Estimates from a network trained on simulations for materials that may not exist (not simulated directly).

interface between Pt₅Ga₃ and Si(111) by ML-r²SCAN with HSE06 band edges (remark: this method failed a lab check) → n-SBH 0.74 eV